La6CuSb2 in P-62m
functional: ML-r2SCAN+rVV10
interband ε2 (1.5 eV): 22.2

CaLa3Al2Sn4B6 in Cmc21
functional: ML-r2SCAN
interband ε2 (1.5 eV): 20.8

plutonium monosilicide in Pnma
functional: ML-r2SCAN
interband ε2 (1.5 eV): 18.8

La4Nb3Si9Pd2W6 in C2
functional: ML-r2SCAN
interband ε2 (1.5 eV): 24.8

EuBe2As2 in P-3m1
functional: ML-r2SCAN+rVV10
interband ε2 (1.5 eV): 3.11

MnPd2Zn2 in C2/m
functional: ML-r2SCAN
interband ε2 (1.5 eV): 19.0

V6Zn3Fe3Co3N4 in Amm2
functional: ML-r2SCAN
interband ε2 (1.5 eV): 32.9

Zr2AuGeGa3 in Cmcm
functional: ML-r2SCAN
interband ε2 (1.5 eV): 27.5

Mg15Au in P-6m2
functional: ML-r2SCAN
interband ε2 (1.5 eV): 30.1

La2MnLiB in P4/mmm
functional: ML-r2SCAN
interband ε2 (1.5 eV): 20.1

CaNa in Pm-3m
functional: ML-r2SCAN
interband ε2 (1.5 eV): 2.16

BaAl2GaSi in P4/nmm
functional: ML-r2SCAN
interband ε2 (1.5 eV): 18.6

BaMg2GeNi in I4mm
functional: ML-r2SCAN
interband ε2 (1.5 eV): 20.9

Y2Pt3CuGe4 in P4/mmm
functional: ML-r2SCAN
interband ε2 (1.5 eV): 16.8

U4Pd13N4 in Cmmm
functional: ML-r2SCAN
interband ε2 (1.5 eV): 22.8

La6SiSe2S3 in C2/m
functional: ML-r2SCAN+rVV10
interband ε2 (1.5 eV): 3.64